# Neural-network predictions

KSnBr3 (P1); ML-r2SCAN+rVV10; atomisation energy per atom 3.02 eV atom⁻¹
ZrPb5 (C2/m); ML-DFT (r2SCAN); atomisation energy per atom 3.30 eV atom⁻¹
Ba₄SiGeS₄O₄ (#40); ML-r2SCAN+rVV10; atomisation energy per atom 5.40 eV atom⁻¹
Zn₄Au₄Hf₅ (#87); ML-DFT (r2SCAN); atomisation energy per atom 4.31 eV atom⁻¹
Sr₉Ra₂BaSi₁₂O₃₆ (#139); ML-DFT (r2SCAN); atomisation energy per atom 6.25 eV atom⁻¹
TaTi2SnBPC (P42/nnm); ML-DFT (r2SCAN); atomisation energy per atom 6.10 eV atom⁻¹
MgGa2S4 (I-4); ML-DFT (r2SCAN); atomisation energy per atom 3.82 eV atom⁻¹
Pt2BSb7 (I4/mmm); ML-r2SCAN+rVV10; atomisation energy per atom 3.88 eV atom⁻¹
C3H4LiBr7O (P-1); ML-r2SCAN+rVV10; atomisation energy per atom 3.30 eV atom⁻¹
BiAsO (P21/m); ML-DFT (r2SCAN); atomisation energy per atom 3.32 eV atom⁻¹
Na₇O₂I₂Br (#139); ML-DFT (r2SCAN); atomisation energy per atom 2.89 eV atom⁻¹
In3Sn2 (P4/mbm); ML-DFT (r2SCAN); atomisation energy per atom 2.62 eV atom⁻¹
ZnY₂Ge₂ (#12); ML-DFT (r2SCAN); atomisation energy per atom 4.30 eV atom⁻¹
Ba2Cu5Au5 (Pmmm); ML-DFT (r2SCAN); atomisation energy per atom 3.68 eV atom⁻¹
VCuZr (#216); ML-DFT (r2SCAN); atomisation energy per atom 4.77 eV atom⁻¹
Bi₁₆TiSi₇O₅₆ (#148); ML-DFT (r2SCAN); atomisation energy per atom 4.37 eV atom⁻¹